According to ML-r²SCAN+U, Na3Cr3VO8 (space group C2) (300 K) has a κ_lat without phonon-isotope scattering of 10.7 W/(m·K).